Estimated by a model fitted to DFT

| Crystal | Space group | System | Method | Remark | Result |
|---|---|---|---|---|---|
| hexagonal La2O3 | - | Pd(i), q = +2 | estimated r2SCAN | - | activation energy for migration 1.49 eV |
| β-Si3N4 | P63/m | complex of Al on the Si site and an As_Si substitution | surrogate HSE06 | - | binding energy of the pair in charge state 0 0.68 eV |
| alpha-quartz SiO2 | P3221 | Sc_Si substitution beside As at a Si site | ML-HSE06 | - | binding energy of the neutral pair 4.47 eV |
| zinc-blende InP | - | Cu_In-N_P complex | estimated HSE06 | - | pair binding energy at total charge 0 0 eV |
| 4H-SiC | P63mc | 1NN complex of P at a site normally held by C with the Si vacancy | ML-HSE06 | shallow levels aren't counted | transition level above valence band (-2/-3) 2.78 eV |
| silicon | - | complex of B substituting for Si and a Cl atom at an interstitial site | ML-HSE06 | - | complex binding energy for total charge 0 0.77 eV |
| monoclinic HfO2 | P21/c | V_Hf-K_i pair | ML-predicted HSE06 | - | fixed-charge binding energy (q = -1) 3.04 eV |
| rutile SnO2 | - | Zr_Sn substitutional defect paired with substitutional Al on the Sn site at nearest-neighbour distance | ML-HSE06 | shallow levels aren't counted | E_C − ε(+1/0) 2.47 eV |
| α-Al2O3 | R-3c | Li atom occupying an Al site beside B substituting for Al | ML-HSE06 | - | binding energy (attraction positive) for B_Al(0) + Li_Al(0) → B_Al–Li_Al(0) 1.11 eV |
| AlN | P63mc | Cd migration by the vacancy mechanism, wurtzite, on Al's site, paired with a vacancy of Al, charge -4 | ML-estimated r2SCAN | - | energy barrier for diffusion (excluding formation) 2.4 eV |
| wurtzite GaN | - | C on Ga's site next to interstitial Li | ML-predicted HSE06 | - | energy gain upon C_Ga(+1) + Li_i(+1) + 2 e⁻ → C_Ga–Li_i(0) 0.95 eV |
| zinc-blende GaAs | F-43m | niobium atom occupying a gallium site paired with oxygen replacing an arsenic atom | ML-predicted HSE06 | - | binding energy of the complex formed via Nb_Ga(0) + O_As(+1) → Nb_Ga–O_As(+1) 0.89 eV |